a film of double perovskite Ca3WO6(010) on corundum-type Cr2O3(0001) was studied in ML-r2SCAN+rVV10 (remark: this method failed a lab check), where its separation work equals 1.88 J/m^2.